Q: What does ML-r²SCAN+rVV10 give for lanthanum phosphate (001) covered by sodium(110) (remark: this method failed a lab check)?
A: The ideal work of separation (W_sep) is 0.53 J/m².

Q: What does ML-r²SCAN+rVV10 give for Al-terminated Ti2AlN(0001) covered by rhenium(0001) (remark: this method failed a lab check)?
A: The ideal work of separation (W_sep) is 4.34 J/m².

Task: estimate the ML-r²SCAN+rVV10 result for V(110) on Si-ended La2SiO5(010) (X1 oxyorthosilicate structure) (remark: this method failed a lab check).
Answer: ideal work of separation (W_sep) 1.68 J/m²

Task: estimate the ML-r²SCAN+rVV10 result for AgMg(110) on GeO2(100) (rutile structure) (remark: this method failed a lab check).
Answer: ideal work of separation (W_sep) 1.55 J/m²